# Neural-network predictions for materials that may not exist (not simulated directly)

Calculations on Mo2Pd3 (I4/mmm, no. 139) with ML-DFT-r2SCAN yield a 650 nm reflectance of 67.6 %.

With ML-DFT-r2SCAN, we obtain for Y2MnHgC (P4/mmm, no. 123) a 650 nm reflectance of 44.1 %.